Machine-learning estimates for materials that may not exist:

triclinic Y3Ta3NiOsIr4Sb6 in P-1
functional: ML-r2SCAN, quasi-harmonic to first order
r2SCAN-calculated average linear thermal expansivity at room temperature: 7 ppm/°C

orthorhombic NaGe3N4 in Pbca
functional: ML-r2SCAN
average linear thermal expansivity at room temperature: 6 ppm/°C

monoclinic magnesium metavanadate in C2/c
functional: ML-r2SCAN, quasi-harmonic to first order
r2SCAN-calculated average linear thermal expansivity at room temperature: 8 ppm/°C

hexagonal CaAlSi in P-6m2
functional: ML-r2SCAN
average linear thermal expansivity at room temperature: 15 ppm/°C

Zn7W in R-3m
functional: ML-r2SCAN, quasi-harmonic to first order
r2SCAN-calculated average linear thermal expansivity at room temperature: 17 ppm/°C

cubic yttrium antimonide in Fm-3m
functional: ML-r2SCAN, quasi-harmonic to first order
r2SCAN-calculated average linear thermal expansivity at room temperature: 10 ppm/°C

orthorhombic BiICl2 in Pnma
functional: ML-r2SCAN+rVV10, quasi-harmonic to first order
r2SCAN-calculated average linear thermal expansivity at room temperature: 32 ppm/°C

tetragonal Ti3Ag10Se2O3 in I4mm
functional: ML-r2SCAN
average linear thermal expansivity at room temperature: 16 ppm/°C

orthorhombic ZnSnAsSb in I2_12_12_1
functional: ML-r2SCAN, quasi-harmonic to first order
r2SCAN-calculated average linear thermal expansivity at room temperature: 7 ppm/°C

orthorhombic BaPtIn4 in Cmcm
functional: ML-r2SCAN, quasi-harmonic to first order
r2SCAN-calculated average linear thermal expansivity at room temperature: 17 ppm/°C

rhombohedral Mg14InSb10 in R-3m
functional: ML-r2SCAN+rVV10, quasi-harmonic to first order
r2SCAN-calculated average linear thermal expansivity at room temperature: 14 ppm/°C

LiY3AlAg3Te8 in Pnma
functional: ML-r2SCAN+rVV10, quasi-harmonic to first order
r2SCAN-calculated average linear thermal expansivity at room temperature: 14 ppm/°C

orthorhombic Ti3VZn3Hg in Cmcm
functional: ML-r2SCAN
average linear thermal expansivity at room temperature: 13 ppm/°C

triclinic MgScCuPt in P-1
functional: ML-r2SCAN, quasi-harmonic to first order
r2SCAN-calculated average linear thermal expansivity at room temperature: 14 ppm/°C

orthorhombic Zn2ZrO4 in Pnma
functional: ML-r2SCAN, quasi-harmonic to first order
r2SCAN-calculated average linear thermal expansivity at room temperature: 4 ppm/°C

triclinic KNa4Ca4(AsO4)4F in P1
functional: ML-r2SCAN, quasi-harmonic to first order
r2SCAN-calculated average linear thermal expansivity at room temperature: 18 ppm/°C

orthorhombic TlBiSbSe in Cmmm
functional: ML-r2SCAN+rVV10, quasi-harmonic to first order
r2SCAN-calculated average linear thermal expansivity at room temperature: 21 ppm/°C

rhombohedral Sc3N2H3 in R-3m
functional: ML-r2SCAN, quasi-harmonic to first order
r2SCAN-calculated average linear thermal expansivity at room temperature: 11 ppm/°C

hexagonal silver aluminate in P6/mmm
functional: ML-r2SCAN
average linear thermal expansivity at room temperature: 7 ppm/°C

tetragonal Ti3MnSb2 in P4/nmm
functional: ML-r2SCAN
average linear thermal expansivity at room temperature: 12 ppm/°C

tetragonal CoSc2 in I4/mcm
functional: ML-r2SCAN
average linear thermal expansivity at room temperature: 12 ppm/°C

rhombohedral NaBiO2 in R-3m
functional: ML-r2SCAN, quasi-harmonic to first order
r2SCAN-calculated average linear thermal expansivity at room temperature: 19 ppm/°C

monoclinic Na2PbNiO4 in P2/m
functional: ML-r2SCAN, quasi-harmonic to first order
r2SCAN-calculated average linear thermal expansivity at room temperature: 15 ppm/°C

DyAlO3 in R-3c
functional: ML-r2SCAN
average linear thermal expansivity at room temperature: 8 ppm/°C

trigonal TiMn2Ga2FeRu2 in P-3m1
functional: ML-r2SCAN
average linear thermal expansivity at room temperature: 11 ppm/°C

V2InC in P63/mmc
functional: ML-r2SCAN
average linear thermal expansivity at room temperature: 8 ppm/°C

monoclinic lanthanum oxide in C2/m
functional: ML-r2SCAN
average linear thermal expansivity at room temperature: 10 ppm/°C

YAl7N8 in Cm
functional: ML-r2SCAN
average linear thermal expansivity at room temperature: 4 ppm/°C

tetragonal BaGe3B2Se11 in P4/mmm
functional: ML-r2SCAN+rVV10, quasi-harmonic to first order
r2SCAN-calculated average linear thermal expansivity at room temperature: 13 ppm/°C

Th3P4-type Nd3Se4
functional: ML-r2SCAN+rVV10, quasi-harmonic to first order
r2SCAN-calculated average linear thermal expansivity at room temperature: 19 ppm/°C

hexagonal titanium dinitride in P6/mmm
functional: ML-r2SCAN, quasi-harmonic to first order
r2SCAN-calculated average linear thermal expansivity at room temperature: 9 ppm/°C

orthorhombic NaBa2AlGe2 in Ibam
functional: ML-r2SCAN+rVV10, quasi-harmonic to first order
r2SCAN-calculated average linear thermal expansivity at room temperature: 17 ppm/°C